{"formula": "a-InSbS (atomic ratio In:Sb:S = 49:31:20)", "xc": "ML-r²SCAN+rVV10", "remark": "a learned potential made the glass", "ρ [g/cm³]": 5.98}
{"formula": "Y5Sn3 contact on CdSe(10-10)", "xc": "ML-r²SCAN", "interface energy E_int [J/m2]": -1.59}